Compound; Symmetry; Functional; Predicted VBM–CBM gap [eV]
Ga14SnPbO18F14; P2, #3; ML-HSE06 hybrid DFT; 3.29
copper(II) chromate; P2/m, #10; ML-HSE06 hybrid DFT; 2.22